Machine-learning estimates for materials that may not exist:

compound; symmetry; system; functional; remark; result
amorphous SiO2/HfO2 with an oxide layer of 50% Nb and 50% Tl; -; -; ML-r2SCAN meta-GGA; "a learned potential made the glass; this method failed a lab check; the HfO2 is largely crystalline"; threshold shift -0.640 V
GaAs0.5625P0.4375/InP on GaAs(001); -; -; ML-HSE06 with spin–orbit coupling; this method failed a lab check; electron barrier from the first layer into the second -0.39 eV
RuSi2O6; C2/c; (11-1) surface; ML-r2SCAN meta-GGA; -; ionization potential 6.65 eV
Ga2O3–In2O3–TeO2–Al2O3 glass (43.4 mol% Ga2O3, 24.8 mol% In2O3, 23 mol% TeO2, 8.8 mol% Al2O3); -; -; ML-r2SCAN meta-GGA; a learned potential made the glass; static dielectric constant 13.0
trigonal Mg10Zn5Cr3Ru2; P-31m, trigonal; -; ML-r2SCAN meta-GGA; -; plasma frequency 2.89 eV
Hg0.125Zn0.875Se0.625Te0.375/In0.1875Al0.8125As0.875Sb0.125 heterojunction (substrate: InP(110)); -; -; ML-HSE06 with spin–orbit coupling; this method failed a lab check; hole barrier from the first layer into the second -0.23 eV
solid solution of ruthenium in titanium at a temperature of 600 K; -; -; ML-r2SCAN meta-GGA; -; free energy of segregation to grain boundaries -0.54 eV
cubic Co3MnS4; P-43m, cubic; -; ML-r²SCAN+D4; -; shear modulus 26.6 GPa